crystal  method  energy per unit interface area [J m⁻²]
H-terminated diamond(111) contacted by RhIn  ML-DFT (r2SCAN)  -0.04
AuGa2 on GaSb(110)  ML-DFT (r2SCAN)  0.60
AlN(000-1) contacted by Er5Si3  ML-DFT (r2SCAN)  1.57
ScIr on β-Ga2O3(001)  ML-DFT (r2SCAN)  -1.61
Mg5Ga2 on 3C-SiC(001)  ML-DFT (r2SCAN)  1.77
NiAs on H-terminated diamond(111)  ML-DFT (r2SCAN)  -0.10
AlGaSb2(001) contacted by HfN  ML-DFT (r2SCAN)  1.05
c-BN(001) contacted by YIn3  ML-DFT (r2SCAN)  3.46
AlSb(110) contacted by HfW2  ML-DFT (r2SCAN)  0.91
AlSb(110) contacted by PdSi  ML-DFT (r2SCAN)  0.44
ZnO(0001) contacted by VN  ML-DFT (r2SCAN)  -0.84
Si(111) contacted by PtBi2  ML-DFT (r2SCAN)  0.35
CdTe(110) contacted by Nb3Au  ML-DFT (r2SCAN)  0.93
6H-SiC(0001) contacted by WN  ML-DFT (r2SCAN)  -0.65
Ge(110) contacted by Rh2Sn  ML-DFT (r2SCAN)  0.04
LaNi3 on GaN(000-1)  ML-DFT (r2SCAN)  0.58
AlAs(110) contacted by Ni5Ga3  ML-DFT (r2SCAN)  1.10
Ge(100) contacted by La2Ni3  ML-DFT (r2SCAN)  -1.53
Cr3Ge on InGaP2(110)  ML-DFT (r2SCAN)  1.55
3C-SiC(110) contacted by Tb  ML-DFT (r2SCAN)  0.83
InGaAs2(110) contacted by Nb3Ga  ML-DFT (r2SCAN)  0.53
InAlP2(110) contacted by Pd5In3  ML-DFT (r2SCAN)  0.71
ZnO(000-1) contacted by HfRu  ML-DFT (r2SCAN)  -1.63
InGaP2(001) contacted by Ti3Ga  ML-DFT (r2SCAN)  -0.47